Estimated by a model fitted to DFT

formula	symmetry	case	functional	result
monoclinic HfO2	P21/c	Fe on Hf's site next to interstitial Cu	ML-DFT-HSE06	binding energy of the complex for (Fe_Hf-Cuᵢ)¹⁺ from Fe_Hf¹⁻ + Cuᵢ²⁺ (positive if bound) 1.2 eV
monoclinic ZrO₂	-	C-Zn pair (C_O–Zn_Zr)	surrogate DFT-HSE06	binding energy of the complex for (C_O-Zn_Zr)⁶⁺ from C_O⁶⁺ + Zn_Zr⁰ (positive if bound) 1.97 eV